Im-3m W(111) on Fd-3m ScNi2(100), fit 3 was studied in ML-r2SCAN+rVV10 (remark: this method failed a lab check), where its work of separation equals 4.8 J/m².

Within ML-r2SCAN+rVV10, AgCo5S8 (F-43m) is found to have a plasma frequency of 1.6 eV.

an Al3Ir gate on amorphous SiO2 was studied in ML-DFT-r2SCAN (remark: a learned potential made the glass), where its unrelaxed work of separation equals 0.9 J/m².

P-3m1 Sc2C(10-10) on P-3m1 Ti2O(0001) was studied in ML-r2SCAN+rVV10 (remark: this method failed a lab check), where its work of separation equals 3.3 J/m².

Within ML-r2SCAN with HSE06's shift, amorphous Al47Y28Hf25 oxide (remark: a learned potential made the glass; this method failed a lab check) is found to have a predicted Tauc gap of 5.8 eV.

an Al3Ag gate on amorphous HfO2 was studied in ML-DFT-r2SCAN (remark: a learned potential made the glass; this method failed a lab check), where its effective work function equals 3.4 eV.

Within ML-r2SCANh, BiGaO3 (P21/m, monoclinic) is found to have a formation energy of -1.6 eV/atom.

Ba4Bi2O (I4/mmm) was studied in ML-r2SCAN+rVV10, where its electron effective mass equals 0.23 m_e.

Within ML-DFT-r2SCAN, a (101) slab of Lu2W3O12 (P-421m, tetragonal) is found to have an ionization potential of 7.6 eV.

A dilute Ru impurity in Ti (P63/mmc, hexagonal) was studied in ML-DFT-r2SCAN, where its heat of solution from its element equals -0.2 eV.

the Pd(111)/h-BN monolayer contact was studied in ML-r2SCAN+rVV10 with HSE06 band edges (remark: this method failed a lab check), where its electron barrier equals 3.3 eV.

Y6BSe3S2 (C2/m, monoclinic) was studied in ML-DFT-r2SCAN, where its predicted band gap equals 0.0 eV.

Within ML-DFT-HSE06, substitutional cobalt on the copper site (CoCu) in BaYCuSe3 (Cmcm, orthorhombic) (remark: further charges may be stable) is found to have a transition level above valence band (+1/0) of 1.0 eV.

A magnesium interstitial defect (Mg_i) in KBaVO4 (Pnma, orthorhombic) was studied in an ML model of the study of a defect (r2SCAN, against HSE06's band edges) (remark: further charges may be stable), where its defect's formation energy in mid-gap, under the growth that favours it equals 0.2 eV.

Within ML-r2SCAN+rVV10, a (0001) slab of Zn2Ga2Po2Se3 (P-3m1, trigonal) is found to have an ionization potential of 5.0 eV.

Within ML-HSE06 on a learned potential's paths, migration of the arsenic interstitial in B4SbAs3 (P-43m, cubic) (path: the easiest) is found to have a migration barrier of 0.7 eV.